Machine-learning estimates for materials that may not exist

Calculations on Cr2Pd9Pt (P4/mmm) with ML-r2SCAN yield an ε2 at 1.25 eV excluding the intraband (Drude) term of 32.8. Calculations on Ag2Au3CrMnPd3 (#15) with ML-r2SCAN yield an ε2 at 1.25 eV excluding the intraband (Drude) term of 29.0. With ML-r2SCAN, we obtain for Ca4Ga2Mg (#166) an ε2 at 1.25 eV excluding the intraband (Drude) term of 17.6. Calculations on Ni3Sr2 (#64) with ML-r2SCAN yield an ε2 at 1.25 eV excluding the intraband (Drude) term of 23.7. With ML-r2SCAN, we obtain for Fe12Ge3Ru (#221) an ε2 at 1.25 eV excluding the intraband (Drude) term of 32.6. Calculations on In4MgRh5 (#123) with ML-r2SCAN yield an ε2 at 1.25 eV excluding the intraband (Drude) term of 23.2. With ML-r2SCAN, we obtain for CuFe2Pt4Sn (#156) an ε2 at 1.25 eV excluding the intraband (Drude) term of 25.0. With ML-r2SCAN, we obtain for Au3ZnGa (P21/m) an ε2 at 1.25 eV excluding the intraband (Drude) term of 39.1. With ML-r2SCAN, we obtain for C9CsGaTe2 (#69) an ε2 at 1.25 eV excluding the intraband (Drude) term of 3.00. With ML-r2SCAN, we obtain for CaLaSn4 (#63) an ε2 at 1.25 eV excluding the intraband (Drude) term of 34.4. Calculations on Al4GeRu5 (#123) with ML-r2SCAN yield an ε2 at 1.25 eV excluding the intraband (Drude) term of 2.10. Calculations on Ni2Pt (#12) with ML-r2SCAN yield an ε2 at 1.25 eV excluding the intraband (Drude) term of 39.7.